Rough figures, taken from calculations and perturbed at random

4H-SiC (space group P63mc), Mg on the Si sublattice adjacent to the S-on-C substitution by approximate HSE06 → binding energy (positive if they attract) (between neutral defects) 5.95 eV
diamond cubic Si (space group Fd-3m), Ge substituting for Si paired with S in place of one Si atom by approximate HSE06 → E(+2/+1) − E_VBM 0.19 eV